Short answer: ML-estimated melting temperature of IrMn8O8 is 1928 K. Short answer: ML-estimated mean atomic volume of RbSrS4P (Pnma) is 27 Å^3.